La2CoP8Ru3 [C2/m]
functional: ML-r2SCAN meta-GGA
least unscreened plasma energy over polarisations: 1.51 eV